Machine-learning estimates, not calculations

When P-3m1 CaZn<sub>2</sub>As<sub>2</sub>(10-11) covered by I4/mcm Cr<sub>5</sub>B<sub>3</sub>(112) is calculated with estimated r2SCAN+rVV10 (remark: this method failed a lab check: work of separation), the work of separation is 2.4 J/m².